# Surrogate-model predictions

| Formula | Space group | System | Method | Remark | Result |
|---|---|---|---|---|---|
| Y3Rh | Pnma, #62 | - | ML-DFT (r2SCAN) | - | imaginary part of the interband dielectric function at 0.75 eV 43.0 |
| Ta4NbRu | P4/mmm | - | ML-DFT (r2SCAN) | - | luminous transmittance T_lum for a 10 nm thin film 18.6 % |
| Ca2GeB2O7 | P-42_1m, #113 | - | ML-DFT (r2SCAN) | - | piezoelectric stress coefficient e33 maximized over crystal orientation 0.06 C/m² |
| PSbTe3 | P21/m | - | ML-r2SCAN+rVV10 | - | imaginary part of the interband dielectric function at 3 eV 20.9 |
| Mn2Hg | Pnma, #62 | - | ML-DFT (r2SCAN) | - | imaginary part of the interband dielectric function at 1 eV 31.7 |
| F-43m BeTe(110) deposited on Pnma SrCaSi(100) | - | - | ML-r2SCAN+rVV10 with HSE06 band edges | - | conduction-band edge of BeTe above that of SrCaSi 0.15 eV |
| tsumoite (bismuth monotelluride) | - | neutral tellurium monovacancy, Te-rich | ML-r2SCAN+rVV10 | - | unrelaxed formation energy E_f 2.07 eV |
| Ca2SiO4 (dicalcium silicate) | I4/mmm, #139 | - | ML-DFT (r2SCAN) | - | electron effective mass for density of states calculations 0.86 m_0 |
| La8Ge5Te | I-4 | - | ML-r2SCAN+rVV10 | - | compressional wave velocity 3.79 km s⁻¹ |
| LiCaAs | Pnma, #62 | - | ML-r2SCAN shifted to the HSE06 gap | - | ideal PCE at 0.5 μm absorber thickness (direct transitions only) 13.7 % |
| Li3Sn(HF2)F6 | C2/c, #15 | - | ML-r2SCAN + spin-orbit coupling | - | valence-band spin-splitting energy 0.00 meV |
| amorphous Fe47Ti43In10 oxide | - | - | ML-r2SCAN with HSE06's shift | a learned potential made the glass; this method failed a lab check | refractive index at 633 nm 2.239 |
| NaMnP | P4/nmm, #129 | at 300 K | ML-DFT (r2SCAN) | - | 100 × τ_4ph⁻¹/τ_total⁻¹ for heat-carrying modes 10.4 |
| CuNi3Sn3Se16 | Im-3m, #229 | - | ML-r2SCAN+rVV10 | - | ratio of absorption cross-section to particle volume for a small sphere suspended in water at wavelengths of 400 to 700 nm 16.2 μm²/μm³ |
| Ti5Mo4Zn | P4/mmm, #123 | - | ML-DFT (r2SCAN) | - | smallest principal plasma frequency 3.57 eV |
| La3TiFe7O17 | Cmmm | - | ML-r2SCAN+U shifted to the HSE06 gap | - | Abbe number (νd) 16.7 |